ML-r2SCAN+rVV10 with HSE06 band edges gives Cmcm InPO4(010) with a P21/m Nb2Se3(10-1) overlayer (remark: this method failed a lab check) an electron barrier of 0.93 eV. ML-r2SCAN with HSE06 band edges gives TiC on Si(110), with segregated Sr (remark: this method failed a lab check) an electron barrier of 0.34 eV. ML-DFT (r2SCAN) gives amorphous Hf-P-O (cation ratio Hf:P = 85:15) (remark: a learned potential made the glass) a static dielectric constant of 15.6. ML-DFT (r2SCAN) gives the tetragonal Sc2Ir5GaB2 (100) surface (P4/mbm, tetragonal) a surface energy of 2.46 J/m2. ML-DFT (r2SCAN) gives crystalline Lu on amorphous Al2O3 (remark: a learned potential made the glass; this method failed a lab check) an effective work function of 3.32 eV. ML-hybrid DFT (HSE06) predicts that the V_Sb defect in tetragonal CaHfNi2Sb2 (P-4m2, tetragonal) (remark: further charges may be stable) has a transition level above valence band (+1/0) of 0.32 eV. ML-DFT (r2SCAN) gives orthorhombic Pb3Pd3Al2 (Pmmm, orthorhombic) a bulk modulus of 78 GPa. ML-DFT (r2SCAN) predicts that the triclinic CaSn2O5 (100) surface (P-1, triclinic) (from the bulk band edges) has an ionization energy of 7.13 eV. ML-DFT (r2SCAN) gives Co2Ni3Pt3 (Pmmm) a plasma frequency of 5.86 eV. ML-DFT (r2SCAN) predicts that trigonal NaCaCoF6 (P-31c, trigonal) has a shear modulus of 25.4 GPa. ML-r2SCAN+rVV10 gives rhombohedral BaBiSbTe (R3m, rhombohedral) a predicted band gap of 0.45 eV. ML-DFT (r2SCAN) gives hexagonal Zr15U3Mn4Sb14 (P63/mcm, hexagonal) a bulk modulus of 100 GPa.